CaSi on Ga2AsP(001) by ML-r2SCAN with HSE06 band edges (remark: this method failed a lab check) → n-SBH 0.83 eV
monoclinic Mg2P2O7 (space group C2/m, No. 12), Ti_O by ML-HSE06 (remark: further charges may be stable) → (0/-1) CTL above the VBM 4.77 eV
hexagonal WSe2 (space group P63/mmc, No. 194), Ta_W by ML-HSE06 (remark: further charges may be stable) → (0/-1) CTL above the VBM 0.12 eV
amorphous Ge59Sn19Te22 by ML-r2SCAN+rVV10 (remark: a learned potential made the glass) → tensile modulus 50.4 GPa